Machine-learning estimates for known or invented materials (not calculations)

* Sc3Si5/ZnO(0001) interface: ML-DFT (r2SCAN) interface energy per unit area -4.64 J/m²
* Mo2C/Ga2AsSb(110) interface: ML-DFT (r2SCAN) interface energy per unit area 1.51 J/m²
* MnAs/Si(111) interface: ML-DFT (r2SCAN) interface energy per unit area 1.86 J/m²
* TiC/InP(110) interface: ML-DFT (r2SCAN) interface energy per unit area 0.64 J/m²